Estimated by a model fitted to DFT

tetragonal AlGaAs2(112) [zincblende (110)] deposited on trigonal MgBr2(0001) by surrogate r²SCAN+rVV10 => work of separation 0.17 J/m2
B1 TbTe(100) deposited on Cu3Au-type HfIr3(100) by surrogate r²SCAN+rVV10 => work of separation 3.04 J/m2
Pmn21 WTe2(001) on Fm-3m Al(111) by surrogate r²SCAN+rVV10 => work of separation 0.45 J/m2
cubic AuZn(111) deposited on cubic GaSb(111)A by surrogate r²SCAN+rVV10 (remark: this method failed a lab check: work of separation) => work of separation 1.41 J/m2
CsCl-type TbMg(100) deposited on orthorhombic Hf3AlN(021) by surrogate r²SCAN+rVV10 => work of separation 2.81 J/m2
Fm-3m ErAs(100) on P21/c Ca3WO6(10-1) by surrogate r²SCAN+rVV10 (remark: this method failed a lab check: work of separation) => work of separation 1.17 J/m2
P21/c MoO2(10-1) on Fm-3m Th(111) by surrogate r²SCAN+rVV10 => work of separation 3.5 J/m2
rhombohedral CaCO3(10-14) deposited on cubic ZnS(110) by surrogate r²SCAN+rVV10 => work of separation 0.43 J/m2
tetragonal TaO2(100) deposited on hexagonal Ti(10-10) by surrogate r²SCAN+rVV10 => work of separation 3.47 J/m2
cubic ZrB12(100) deposited on orthorhombic GeF2(100) by surrogate r²SCAN+rVV10 (remark: this method failed a lab check: work of separation) => work of separation 1.09 J/m2
trigonal ZrSe2(0001) deposited on β-BaCu4S3(010) by surrogate r²SCAN+rVV10 => work of separation 0.53 J/m2
tetragonal ZrSiSe(001) deposited on rhombohedral BaSiF6(10-10) by surrogate r²SCAN+rVV10 (remark: this method failed a lab check: work of separation) => work of separation 0.25 J/m2
Fm-3m Cu(111) on P-31m CaSb2O6(10-11) by surrogate r²SCAN+rVV10 (remark: this method failed a lab check: work of separation) => work of separation 1.49 J/m2
Fddd SrN6(001) on R-3m CuRhO2(10-11) by surrogate r²SCAN+rVV10 => work of separation 1.09 J/m2
Fd-3m ZrMo2(111) on P4/mmm MnIr(101) by surrogate r²SCAN+rVV10 => work of separation 4.88 J/m2
Ti(0001)/B-type pentoxide-structured Nb2O5(110) interface by surrogate r²SCAN+rVV10 (remark: this method failed a lab check: a work of adhesion's change between two substrates) => work of separation 3.85 J/m2
F-43m CdTe(110) on Pm-3m Ca3PN(110) by surrogate r²SCAN+rVV10 => work of separation 1.05 J/m2
bcc Cr(100) deposited on hexagonal NbB2(10-11) by surrogate r²SCAN+rVV10 => work of separation 3.55 J/m2
rhombohedral SrSn2As2(0001) deposited on orthorhombic Pd2B(110) by surrogate r²SCAN+rVV10 => work of separation 1.38 J/m2
cubic ScPtSb(100) deposited on cubic TiPtSn(100) by surrogate r²SCAN+rVV10 => work of separation 3.03 J/m2
orthorhombic ZnSiN2(010) deposited on M'-type GdTaO4(001) by surrogate r²SCAN+rVV10 => work of separation 2.59 J/m2
cubic HfB12(111) deposited on orthorhombic TiGe2(010) by surrogate r²SCAN+rVV10 => work of separation 3.39 J/m2
orthorhombic V2B3(010) deposited on hexagonal close-packed Os(10-11) by surrogate r²SCAN+rVV10 => work of separation 5.8 J/m2
Fm-3m Co2MnGe(110) on R-3m KLaTe2(10-14) by surrogate r²SCAN+rVV10 (remark: this method failed a lab check: work of separation) => work of separation 1.16 J/m2
bct In(001) deposited on tetragonal PbClF(001) by surrogate r²SCAN+rVV10 (remark: this method failed a lab check: work of separation) => work of separation 0.27 J/m2
cubic Ti2C(100) deposited on cubic MgSe(100) by surrogate r²SCAN+rVV10 (remark: this method failed a lab check: work of separation) => work of separation 1.16 J/m2
full-Heusler Co2FeGa(111) deposited on trigonal HfTe2(0001) by surrogate r²SCAN+rVV10 => work of separation 1.65 J/m2
C49 ZrSi2(001) deposited on hexagonal WC(10-11) by surrogate r²SCAN+rVV10 => work of separation 3.56 J/m2
γ-KNO3(11-20) deposited on hexagonal MoS2(0001) by surrogate r²SCAN+rVV10 => work of separation 0.26 J/m2
rhombohedral Ga2O3(0001) deposited on orthorhombic ThS2(001) by surrogate r²SCAN+rVV10 => work of separation 1.45 J/m2
Fm-3m ZrN(100) on Pm-3m AuZn(110) by surrogate r²SCAN+rVV10 => work of separation 2.02 J/m2
Fm-3m TiN(100) on P-3m1 TiSe2(0001) by surrogate r²SCAN+rVV10 => work of separation 1.2 J/m2